Approximate values from a learned model for possibly hypothetical materials (not simulated directly):

ML-r2SCAN with HSE06 band edges predicts that a S-for-O substitution (S_O) in orthorhombic Co1 Na1 O4 Pt1 [Pmmn] (optimal growth conditions for forming the defect) (remark: further charges may be stable) has an E_f(q = -1, EF = E_VBM) of 5.35 eV.
ML-r2SCAN gives hexagonal Rh3 Sc1 [P63/mmc] an interband ε2 at 0.5 eV of 82.
ML-r2SCAN+rVV10 with HSE06 band edges gives P63/m Ti3Se4(10-10) on F-43m GaP(110) (remark: this method failed a lab check) a p-type Schottky barrier height of 1.10 eV.
ML-r2SCAN gives rhombohedral Ca2 Ga15 Mg2 [R-3m] an interband ε2 at 0.75 eV of 112.